Estimates for ideal, clean interfaces

P21/m PbTi3O7(100) on P6222 CrSi2(10-10) / ML-predicted r2SCAN+rVV10 / ideal work of separation (W_sep) 1.63 J/m2
Fm-3m Li3Sb(111) on Fm-3m Mg2Sn(111) / ML-predicted r2SCAN+rVV10 / ideal work of separation (W_sep) 1.16 J/m2
Fd-3m C(100) on P42/nmc ZrO2(100) / ML-predicted r2SCAN+rVV10 / ideal work of separation (W_sep) 1.47 J/m2
hexagonal MoS2(0001)/hexagonal K3P(0001) / ML-predicted r2SCAN+rVV10 / ideal work of separation (W_sep) 0.51 J/m2
Fm-3m HfC(100) on P4/mmm CoPt(100) / ML-predicted r2SCAN+rVV10 / ideal work of separation (W_sep) 2.9 J/m2
Pm-3m LuPd(100) on Fm-3m Rb2PtCl6(100) / ML-predicted r2SCAN+rVV10 (remark: this method failed a lab check: work of separation) / ideal work of separation (W_sep) 1.93 J/m2
tetragonal CuAlS2(101)/tetragonal SnO2(100) / ML-predicted r2SCAN+rVV10 / ideal work of separation (W_sep) 1.33 J/m2
orthorhombic ZrGe2(010)/orthorhombic PtGe2(010) / ML-predicted r2SCAN+rVV10 / ideal work of separation (W_sep) 2.37 J/m2